Approximate values: calculated results with some random noise added.

For the segregation energy with respect to a bulk site for S for Si in plane 2 (site 4, with 4 Si as neighbours) at a contact of amorphous Ti0.33Si0.67 on Si, sample 4, the approximate r2SCAN (VASP, relaxed) value is about -1.06 eV.
With the approximate HSE06 with spin–orbit coupling functional, the VBO (first layer − the second layer) for the junction between AlxGa1−xSb (x = 0.125) and AlAs1−xSbx (x = 0.875), coherently strained to (001)-oriented Al0.125Ga0.875Sb works out to about 0.19 eV.
In this work, the change in electron Schottky barrier height for the In impurity occupying Si site 1 in layer 4 of an amorphous Ti0.50(Si,Ge)0.50 contact to Si0.5Ge0.5 (2 Ge and 2 Si neighbors, wide sample 7) at the approximate r2SCAN (VASP, relaxed, force limit: 0.01, spin orbit: False) level is about 0.28 eV.
System: a MgAl2Se4/GeS van der Waals heterostructure; functional: approximate r2SCAN+rVV10 with HSE06 band edges; CBO (top layer − the bottom layer): about -0.6 eV.
Modelling a BN (110) (F-43m)/LaAlO3 (110) (Pm-3m) heterostructure with approximate r2SCAN+rVV10 with HSE06 band edges, one finds that the CBO (film − the substrate) is about 2.5 eV.
The approximate DFT (r2SCAN) work per unit area to separate the interface without relaxation for largely disordered Ba on an amorphous HfO2 substrate, with 2 O/nm² at the interface (remark: a learned potential made the glass) is 2.61 J/m^2.
If you need the strongest segregation energy for Ta dissolved in Ir at 650 K, approximate DFT (r2SCAN) gives -0.51 eV.
We consider W3V on an amorphous SiO2 substrate (remark: a learned potential made the glass; doubtful), for which the approximate r2SCAN with HSE06 band edges p-type Schottky barrier height is about 5.3 eV.
